Within ML-r2SCAN+rVV10, Y2SnTe [R-3m] is found to have an Im ε_inter at ħω = 1.25 eV of 15. Sc2Au3P4 [Cm] was studied in ML-r2SCAN+rVV10, where its Im ε_inter at ħω = 1.25 eV equals 18. Within ML-r2SCAN, cubic CaIn₇CuNi₂Pt [F4̄3m, no. 216] is found to have an Im ε_inter at ħω = 1.25 eV of 21. Within ML-r2SCAN, tetragonal Fe₄PtGa₃ [P4/mmm, no. 123] is found to have an Im ε_inter at ħω = 1.25 eV of 27. CuNiAg2As2 [F-43m] was studied in ML-r2SCAN, where its Im ε_inter at ħω = 1.25 eV equals 14. Within ML-r2SCAN, tetragonal ZrWRu [P4/nmm, no. 129] is found to have an Im ε_inter at ħω = 1.25 eV of 33. tetragonal HfZr₂Ge [P4₂/n, no. 86] was studied in ML-r2SCAN, where its Im ε_inter at ħω = 1.25 eV equals 30. tetragonal Lu₁₂Cr₈B₉N₄ [I4/mmm, no. 139] was studied in ML-r2SCAN, where its Im ε_inter at ħω = 1.25 eV equals 21.